Q: What does ML-r2SCAN with hybrid band edges give for Ge covered by La0.7Ga0.3O1.5 (remark: a learned potential made the glass; this method failed a lab check)?
A: The conduction band offset (CBO, barrier for electrons) is 2.51 eV.

Q: What does ML-r2SCAN with hybrid band edges give for GaN covered by In0.5Be0.5O1.07N0.12 (remark: a learned potential made the glass; this method failed a lab check)?
A: The conduction band offset (CBO, barrier for electrons) is -0.74 eV.

Task: estimate the ML-r2SCAN with hybrid band edges result for GaN covered by Si0.7Ca0.3O1.7 (remark: a learned potential made the glass; this method failed a lab check).
Answer: conduction band offset (CBO, barrier for electrons) 3.34 eV

Q: What does ML-r2SCAN with hybrid band edges give for SiGe covered by Nb0.8Si0.2O2.4 (remark: a learned potential made the glass; this method failed a lab check)?
A: The conduction band offset (CBO, barrier for electrons) is 0.52 eV.

Task: estimate the ML-r2SCAN with hybrid band edges result for Ge covered by B0.8Ca0.2O1.4 (remark: a learned potential made the glass; this method failed a lab check).
Answer: conduction band offset (CBO, barrier for electrons) 4.21 eV

Q: What does ML-r2SCAN with hybrid band edges give for 1L-WSe2 covered by GaScO3 (remark: a learned potential made the glass; this method failed a lab check)?
A: The conduction band offset (CBO, barrier for electrons) is 0.91 eV.

Q: What does ML-r2SCAN with hybrid band edges give for 1L-WS2 covered by Hf0.9Be0.1O1.9 (remark: a learned potential made the glass; this method failed a lab check)?
A: The conduction band offset (CBO, barrier for electrons) is 1.98 eV.

Q: What does ML-r2SCAN with hybrid band edges give for Ge covered by Zr0.6Y0.4O1.8 (remark: a learned potential made the glass; this method failed a lab check)?
A: The conduction band offset (CBO, barrier for electrons) is 2.39 eV.

Q: What does ML-r2SCAN with hybrid band edges give for Si covered by B0.8Hf0.2O1.37N0.15 (remark: a learned potential made the glass; this method failed a lab check)?
A: The conduction band offset (CBO, barrier for electrons) is 2.58 eV.

Q: What does ML-r2SCAN with hybrid band edges give for 1L-WSe2 covered by In0.8Ca0.2O1.4 (remark: a learned potential made the glass; this method failed a lab check)?
A: The conduction band offset (CBO, barrier for electrons) is -0.83 eV.

Task: estimate the ML-r2SCAN with hybrid band edges result for InP covered by Hf0.6La0.4O1.8 (remark: a learned potential made the glass; this method failed a lab check).
Answer: conduction band offset (CBO, barrier for electrons) 2.65 eV

Task: estimate the ML-r2SCAN with hybrid band edges result for amorphous ScYS3 on 3C-SiC (remark: a learned potential made the glass; this method failed a lab check).
Answer: conduction band offset (CBO, barrier for electrons) 1.65 eV

Task: estimate the ML-r2SCAN with hybrid band edges result for 1L-WSe2 covered by Zr0.6Ti0.4O2 (remark: a learned potential made the glass; this method failed a lab check).
Answer: conduction band offset (CBO, barrier for electrons) 0.35 eV

Q: What does ML-r2SCAN with hybrid band edges give for GaN covered by Dy0.9Ta0.1O2.5 (remark: a learned potential made the glass; this method failed a lab check; 4f levels left out)?
A: The conduction band offset (CBO, barrier for electrons) is 1.79 eV.

Q: What does ML-r2SCAN with hybrid band edges give for amorphous Al0.8Ga0.2O1.29N0.14 on GaN (remark: a learned potential made the glass; this method failed a lab check)?
A: The conduction band offset (CBO, barrier for electrons) is 1.82 eV.

Task: estimate the ML-r2SCAN with hybrid band edges result for InP covered by Ti0.6Sc0.4O1.8 (remark: a learned potential made the glass; this method failed a lab check).
Answer: conduction band offset (CBO, barrier for electrons) 1.56 eV

Q: What does ML-r2SCAN with hybrid band edges give for 4H-SiC covered by La0.8Sc0.2O1.29N0.14 (remark: a learned potential made the glass; this method failed a lab check)?
A: The conduction band offset (CBO, barrier for electrons) is 0.12 eV.

Q: What does ML-r2SCAN with hybrid band edges give for InAs covered by In2O3 (remark: a learned potential made the glass; this method failed a lab check)?
A: The conduction band offset (CBO, barrier for electrons) is 0.03 eV.

Task: estimate the ML-r2SCAN with hybrid band edges result for amorphous HfO2 on GaN (remark: a learned potential made the glass; this method failed a lab check).
Answer: conduction band offset (CBO, barrier for electrons) 1.88 eV

Task: estimate the ML-r2SCAN with hybrid band edges result for Si covered by Ti0.7Hf0.3O2 (remark: a learned potential made the glass; this method failed a lab check).
Answer: conduction band offset (CBO, barrier for electrons) 0.28 eV

Q: What does ML-r2SCAN with hybrid band edges give for 4H-SiC covered by Sm0.8Al0.2O1.5 (remark: a learned potential made the glass; this method failed a lab check; 4f levels left out)?
A: The conduction band offset (CBO, barrier for electrons) is 0.16 eV.

Q: What does ML-r2SCAN with hybrid band edges give for 4H-SiC covered by Sn0.9Ti0.1O1.71N0.19 (remark: a learned potential made the glass; this method failed a lab check)?
A: The conduction band offset (CBO, barrier for electrons) is -1.73 eV.

Task: estimate the ML-r2SCAN with hybrid band edges result for amorphous Sc0.9Dy0.1O1.5 on Ge (remark: a learned potential made the glass; this method failed a lab check; 4f levels left out).
Answer: conduction band offset (CBO, barrier for electrons) 2.64 eV

Q: What does ML-r2SCAN with hybrid band edges give for GaP covered by Sc2Si2O7 (remark: a learned potential made the glass; this method failed a lab check)?
A: The conduction band offset (CBO, barrier for electrons) is 2.28 eV.

Q: What does ML-r2SCAN with hybrid band edges give for 4H-SiC covered by Ba0.9Si0.1O1.1 (remark: a learned potential made the glass; this method failed a lab check)?
A: The conduction band offset (CBO, barrier for electrons) is -0.11 eV.

Task: estimate the ML-r2SCAN with hybrid band edges result for GaN covered by Ba0.8Nb0.2O1.11Sb0.12 (remark: a learned potential made the glass; this method failed a lab check).
Answer: conduction band offset (CBO, barrier for electrons) 1.02 eV

Task: estimate the ML-r2SCAN with hybrid band edges result for amorphous Nb0.5Ti0.5O1.37N0.59 on GaN (remark: a learned potential made the glass; this method failed a lab check).
Answer: conduction band offset (CBO, barrier for electrons) 0.11 eV

Task: estimate the ML-r2SCAN with hybrid band edges result for amorphous Ga0.7Ta0.3O1.8 on GaN (remark: a learned potential made the glass; this method failed a lab check).
Answer: conduction band offset (CBO, barrier for electrons) 1.27 eV

Q: What does ML-r2SCAN with hybrid band edges give for GaN covered by Si0.9Y0.1O1.95 (remark: a learned potential made the glass; this method failed a lab check)?
A: The conduction band offset (CBO, barrier for electrons) is 3.81 eV.

Q: What does ML-r2SCAN with hybrid band edges give for GaN covered by Si0.7Hf0.3O1.71N0.19 (remark: a learned potential made the glass; this method failed a lab check)?
A: The conduction band offset (CBO, barrier for electrons) is 3.19 eV.

Q: What does ML-r2SCAN with hybrid band edges give for 1L-WS2 covered by La0.9Si0.1N1.03 (remark: a learned potential made the glass; this method failed a lab check)?
A: The conduction band offset (CBO, barrier for electrons) is 1.52 eV.

Q: What does ML-r2SCAN with hybrid band edges give for Si covered by Sc0.8Mg0.2O1.4 (remark: a learned potential made the glass; this method failed a lab check)?
A: The conduction band offset (CBO, barrier for electrons) is 1.68 eV.